# Approximate values from a learned model for possibly hypothetical materials

| Crystal | Space group | Case | Method | Remark | Result |
|---|---|---|---|---|---|
| Y3MnZn6Pt7 | P4mm, no. 99 | - | ML-r2SCAN | - | formation energy -0.8 eV per atom |
| trigonal ZnFeSiIr | P$\bar{3}$1m | - | ML-r2SCAN | - | shear modulus 70 GPa |
| amorphous Nb19Se81 | - | - | ML-r²SCAN+rVV10 | a learned potential made the glass | formation energy -0.3 eV/atom |
| ZrNi$_{2}$Ga on top of c-BN(110) | - | - | ML-r²SCAN with HSE06 band edges | this method failed a lab check | electron barrier 2.8 eV |
| Ge$_{0.75}$Ti$_{0.25}$O$_{2}$ glass | - | - | ML-r²SCAN+rVV10 | a learned potential made the glass | Young's modulus 51 GPa |
| orthorhombic Cu$_{2}$Li$_{2}$O$_{3}$ | Ama2 | (110)-oriented surface | ML-r2SCAN | - | ionization energy 4.4 eV |
| rhombohedral GaLa$_{3}$O$_{6}$ | R$\bar{3}$ | - | ML-r2SCAN | - | electron effective mass 1.0 electron masses |
| monoclinic CaBiO$_{4}$CF | C2/m | one carbon and one calcium atom with their lattice sites swapped, charge: 0 | ML-r2SCAN | - | energy to exchange two nearby atoms 5.1 eV |
| rhombohedral DyRbS$_{2}$ | R$\bar{3}$m | bromine atom occupying a sulfur lattice site | ML-r²SCAN+rVV10 with HSE06 band edges | further charges may be stable; 4f levels left out | transition level above valence band (+1/0) 3.1 eV |
| Ru on 3C-SiC(110) | - | - | ML-r2SCAN | - | interface energy 2.3 J/m² |
| monolayer GeS on Co(0001) | - | - | ML-r²SCAN+rVV10 with HSE06 band edges | this method failed a lab check | electron barrier 1.0 eV |
| hexagonal Ag$_{4}$U$_{3}$O$_{16}$Sb$_{2}$ | P6$_{3}$/mcm | - | ML-HSE06 | - | predicted band gap 2.9 eV |
| PrHf2F(001) surface | Pmma, no. 51 | - | ML-r2SCAN | - | surface energy 0.7 J/m² |
| Rb3Y(BO3)2 | Pnnm | - | ML-HSE06 | - | electronic permittivity 2.7 |
| rhodium dioxide on top of InGaP$_{2}$(001) | - | - | ML-r2SCAN | - | interface energy -3.2 J/m² |
| amorphous Cu45P34Si21 oxide | - | - | ML-r²SCAN+rVV10 | a learned potential made the glass | Young's modulus 58 GPa |
| cubic SiPd$_{3}$ | Pm$\bar{3}$m | one silicon and one palladium atom with their lattice sites swapped, charge: 0 | ML-r2SCAN | - | energy to exchange two nearby atoms 1.7 eV |
| triclinic NbHf$_{7}$Sn$_{16}$O$_{32}$ | P$\bar{1}$ | - | ML-r2SCAN | - | formation energy -2.3 eV per atom |
| BiAl2F9 | P321 | - | ML-HSE06 | - | electronic permittivity 2.2 |
| monoclinic Bi$_{2}$CuCs$_{2}$HSe$_{5}$ | Pc | - | ML-r²SCAN+rVV10 | - | bulk modulus 25 GPa |
| Rb2ZnBr4 | R3m | - | ML-r²SCAN+U+rVV10 and HSE06 | - | static dielectric constant 6.2 |
| Co$_{0.66}$Al$_{0.14}$B$_{0.2}$ glass | - | - | ML-r2SCAN | a learned potential made the glass; the modulus is about 15% above a fully relaxed glass's | Young's modulus 178 GPa |
| In$_{0.65}$Ba$_{0.2}$Ge$_{0.15}$O$_{1.475}$ glass | - | - | ML-r²SCAN with HSE06's shift | a learned potential made the glass; this method failed a lab check | predicted Tauc gap 2.6 eV |
| monoclinic FeMgF$_{5}$ | C2/c | - | ML-HSE06 | - | formation energy -3.0 eV per atom |